Values estimated by a neural network for materials that may not exist (not calculations).

Calculations on a Pm-3m ScAl3(111)/I4/mcm Ba3SiO5(112) junction with ML-r2SCAN+rVV10 (remark: this method failed a lab check) yield a work of separation of 0.7 J/m².

With ML-r2SCAN, we obtain for Fe5Bi (Pm-3m, No. 221) a plasma frequency of 4.6 eV.